Estimated by a model fitted to DFT

Compound & Theory & Remark & Interfacial work of separation [J m-2] \\
\hline
film of NdOCl(001) [P4/nmm] on TiCoSb(110) [F$\bar{4}$3m] & estimated r2SCAN+rVV10 & - & 0.63 \\
R-3m BaNiF6(10-10) on P41212 SiO2(001) & estimated r2SCAN+rVV10 & - & 1.23 \\
Fm-3m TiC(100) on Pnma YScO3(100) & estimated r2SCAN+rVV10 & this method failed a lab check: work of separation & 1.78 \\
Pm-3m Ti3AlN(100) on Fm-3m ScS(100) & estimated r2SCAN+rVV10 & - & 1.53 \\
film of ScB$_{2}$(0001) [P6/mmm] on TaSi$_{2}$(0001) [P6$_{4}$22] & estimated r2SCAN+rVV10 & - & 4.97 \\
film of V(110) [Im$\bar{3}$m] on Ga$_{2}$O$_{3}$(100) [C2/m] & estimated r2SCAN+rVV10 & this method failed a lab check: work of separation & 2.71 \\
P-6m2 TaN(10-10) on Fm-3m ErSb(100) & estimated r2SCAN+rVV10 & - & 1.13 \\
P21/m Nb2Se3(10-1) on Imma SiB3(010) & estimated r2SCAN+rVV10 & this method failed a lab check: work of separation & 0.94 \\